Estimates, from a fitted model

For each compound: ML-estimated enthalpy of formation [eV per atom]; ML-estimated volume per atom V₀ [Å^3]; ML-estimated bulk modulus [GPa]; ML-estimated melting temperature [K]
Al₃Mg₅ -0.05 20.5 49.5 867
AlN₃O₉ -0.79 13.36 17.4 465
S₅V₂ (R3c) -0.8 18.41 39.1 1019
Ag₂F₆Si (P3̄m1) -2.4 13.04 46.2 702
MgSnF6 -3.2 13.50 17.0 1222
K3In2Br9 -1.5 33.6 13.1 668
O₁₄Se₃Ta₂ -1.6 14.03 38.2 1023
N₂TbY -1.9 14.69 170 2767
Nb₃Pd -0.18 17.10 206 1843
Rb₂Re₆Se₁₁ -0.58 24.9 26.5 1279
BrFeO -1.3 18.41 32.6 1016
N₇Sm₂Zr₂ -1.4 12.76 178 2020
InV₄ -0.04 15.02 145 1639
H₅Nb 0.05 7.77 41.7 481
K₃N₃W -0.54 20.1 38.3 1052
As₂O₆Sr -2.1 12.37 114 1532
La₀.₀₄Sm₁.₉₆Au₅F₂₁ -2.0 15.82 24.8 646
NiSn₄ -0.16 22.3 73 735
BiCl₉Cs₂Hg₂ -1.3 31.5 15.7 656
Ag2WO3 -1.2 13.68 97 1273
C₁₀CdN₁₄ 0.44 15.09 16.6 511
Br₈FeTa -0.9 30.9 11.8 581
CoIr2 0.02 13.24 300 2041
BiSe0.16S0.84I -0.39 30.3 24.0 805
Br₁₄NdPd₂Rb₇ -1.7 36.4 13.2 769
Na₄O₄Ti -2.4 13.98 57 1283
Ag₂NiSnTe₄ -0.17 28.2 38.8 843
BaF₈Y₂ -4.4 13.92 78 1346
NiPt₄ -0.03 14.29 263 1750
Li₂H₃C₃O₆ -1.3 9.97 21.5 547
H₇LaSn -0.14 11.54 33.6 707
Ag₂Cu₉Rh₆ 0.05 13.18 168 1332